Ga₄In₄Se₉S₃ in C2, monoclinic; ML-DFT-r2SCAN (remark: without LO-TO splitting); highest-frequency Γ mode without LO–TO splitting: 338 cm^-1
Lu₂SnGePd₄ in Fm-3m, cubic; ML-DFT-r2SCAN (remark: without LO-TO splitting); highest-frequency Γ mode without LO–TO splitting: 174 cm^-1
Mn₄SeS₃ in C2, monoclinic; ML-r2SCAN+rVV10 (remark: without LO-TO splitting); highest-frequency Γ mode without LO–TO splitting: 306 cm^-1
Rb₃AsS₃ in P2₁3, cubic; ML-r2SCAN+rVV10 (remark: without LO-TO splitting); highest-frequency Γ mode without LO–TO splitting: 368 cm^-1
CrAl₂O₅ in C2/c, monoclinic; ML-r2SCAN+U (remark: without LO-TO splitting); highest-frequency Γ mode without LO–TO splitting: 815 cm^-1
InCS2 in R-3m; ML-DFT-r2SCAN (remark: without LO-TO splitting); highest-frequency Γ mode without LO–TO splitting: 1259 cm^-1
Ni3VO4 in Cmmm; ML-PBEsol+U (remark: without LO-TO splitting); highest-frequency Γ mode without LO–TO splitting: 570 cm^-1
LiSe₄ in P2₁/c, monoclinic; ML-r2SCAN+rVV10 (remark: without LO-TO splitting); highest-frequency Γ mode without LO–TO splitting: 327 cm^-1
CsSr4YAs4 in P21/m; ML-DFT-r2SCAN (remark: without LO-TO splitting); highest-frequency Γ mode without LO–TO splitting: 216 cm^-1
KLiS in P4/nmm; ML-r2SCAN+rVV10 (remark: without LO-TO splitting); highest-frequency Γ mode without LO–TO splitting: 403 cm^-1
LiInTeSe in I212121; ML-r2SCAN+rVV10 (remark: without LO-TO splitting); highest-frequency Γ mode without LO–TO splitting: 329 cm^-1
Cr₃Ho₃Sb₄ in I-43d, cubic; ML-DFT-r2SCAN (remark: without LO-TO splitting); highest-frequency Γ mode without LO–TO splitting: 222 cm^-1
Cr₈GaZn₃Se₁₆ in R3m, rhombohedral; ML-DFT-r2SCAN (remark: without LO-TO splitting); highest-frequency Γ mode without LO–TO splitting: 295 cm^-1
InSc₃O₆ in Ia-3, cubic; ML-r2SCAN+rVV10 (remark: without LO-TO splitting); highest-frequency Γ mode without LO–TO splitting: 652 cm^-1
BiBO₃ in P2₁/m, monoclinic; ML-DFT-r2SCAN (remark: without LO-TO splitting); highest-frequency Γ mode without LO–TO splitting: 1256 cm^-1
HfIn₂O₅ in Cmcm, orthorhombic; ML-DFT-r2SCAN (remark: without LO-TO splitting); highest-frequency Γ mode without LO–TO splitting: 744 cm^-1
Li12ZrO20 in I23; ML-r2SCANh (remark: without LO-TO splitting); highest-frequency Γ mode without LO–TO splitting: 1006 cm^-1
CaGeP₂O₈ in C2/c, monoclinic; ML-DFT-r2SCAN (remark: without LO-TO splitting); highest-frequency Γ mode without LO–TO splitting: 1223 cm^-1
AlInCa₃Se₆ in R3, rhombohedral; ML-r2SCAN+rVV10 (remark: without LO-TO splitting); highest-frequency Γ mode without LO–TO splitting: 334 cm^-1
Bi₃Nb₆CsO₁₈ in I4₁/a, tetragonal; ML-DFT-r2SCAN (remark: without LO-TO splitting); highest-frequency Γ mode without LO–TO splitting: 828 cm^-1
Na2H7P3O9 in P-1; ML-DFT-r2SCAN (remark: without LO-TO splitting); highest-frequency Γ mode without LO–TO splitting: 3171 cm^-1
AlKSi₃CS₆ in R3m, rhombohedral; ML-r2SCAN+rVV10 (remark: without LO-TO splitting); highest-frequency Γ mode without LO–TO splitting: 714 cm^-1
La3W2O9 in P-1; ML-DFT-HSE06 (remark: without LO-TO splitting); highest-frequency Γ mode without LO–TO splitting: 805 cm^-1
Sb2SeCl3 in I222; ML-r2SCAN+rVV10 (remark: without LO-TO splitting); highest-frequency Γ mode without LO–TO splitting: 288 cm^-1
InTe₃ in P1, triclinic; ML-r2SCAN+rVV10 (remark: without LO-TO splitting); highest-frequency Γ mode without LO–TO splitting: 178 cm^-1
CaBaB₄C₄ in P2₁/c, monoclinic; ML-DFT-r2SCAN (remark: without LO-TO splitting); highest-frequency Γ mode without LO–TO splitting: 1274 cm^-1
CoNa₄O₄ in P-1, triclinic; ML-r2SCAN+U (remark: without LO-TO splitting); highest-frequency Γ mode without LO–TO splitting: 684 cm^-1
CaF₂ in P4/n, tetragonal; ML-r2SCAN+rVV10 (remark: without LO-TO splitting); highest-frequency Γ mode without LO–TO splitting: 425 cm^-1
PdIrVS4 in Imma; ML-DFT-r2SCAN (remark: without LO-TO splitting); highest-frequency Γ mode without LO–TO splitting: 407 cm^-1
SnCr₅S₈ in P1, triclinic; ML-DFT-r2SCAN (remark: without LO-TO splitting); highest-frequency Γ mode without LO–TO splitting: 358 cm^-1
BeMgSe₂ in I-42d, tetragonal; ML-DFT-r2SCAN (remark: without LO-TO splitting); highest-frequency Γ mode without LO–TO splitting: 476 cm^-1
RuZnCa₃O₆ in C2/c, monoclinic; ML-PBEsol+U (remark: without LO-TO splitting); highest-frequency Γ mode without LO–TO splitting: 662 cm^-1